ML-r2SCAN gives amorphous Y42Si38Ti20 oxide (remark: a learned potential made the glass) a formation energy of -3.3 eV atom⁻¹. ML-r2SCAN gives the Al3Be2As3Te2(01-15) surface (space group R3m) an ionisation energy of 5.5 eV. ML-r2SCAN predicts that amorphous SiO2/HfO2 with an oxide layer of 50% Be and 50% Mo (remark: a learned potential made the glass; this method failed a lab check; the HfO2 is largely crystalline) has a change in threshold voltage of -0.02 V. ML-r2SCAN predicts that FeZrB2 (space group Amm2) has a shear elastic modulus of 153 GPa. ML-r2SCAN gives Bi2NiO4 (space group P42/mbc) a hole effective mass m_h* of 4 m₀. an ML model of a learned potential predicts that amorphous As83La17 oxide has a dens. of 4.1 g cm⁻³. ML-r²SCAN+rVV10 gives AcBr3 (2L) (remark: this method failed a lab check) an interfacial work of separation of 0.26 J/m^2. ML-r2SCAN predicts that the ZrNb5Te5(010) surface (space group C2/m) has a surface energy γ of 0.4 J/m^2. ML-HSE06 predicts that PtZn6Cl10 (space group P-1) has an estimated band gap of 3.2 eV. ML-HSE06+SOC gives Zn0.375Cd0.625S0.5625Se0.4375/Hg0.1875Zn0.1875Mg0.625S0.625Se0.375, (001) orientation, at the in-plane lattice constant of GaAs (remark: this method failed a lab check) an E_c(Hg0.1875Zn0.1875Mg0.625S0.625Se0.375) - E_c(Zn0.375Cd0.625S0.5625Se0.4375) of 0.3 eV. ML-r²SCAN+rVV10 with HSE06 band edges gives monoclinic Ta2O5(100)/monoclinic MnPS3(001) an E_v(Ta2O5) - E_v(MnPS3) of -2.0 eV. ML-r2SCAN predicts that Si3Sn4Mo9Ir7 (space group P-62c) has a shear elastic modulus of 96 GPa. ML-r2SCAN gives HfPd on amorphous ZrO2 (remark: a learned potential made the glass; this method failed a lab check) a Φ_m,eff of 3.8 eV. ML-r2SCAN gives the Ga2HgGeP4(102) surface (space group I-42m) an ionisation energy of 5.5 eV. ML-r²SCAN+rVV10 predicts that RuRbTe3 (space group Pm-3m) has an estimated band gap of 0.0 eV. ML-r²SCAN+rVV10 predicts that SnRb2As2 (space group Ibam) has a conduction-band effective mass of 0.7 m₀.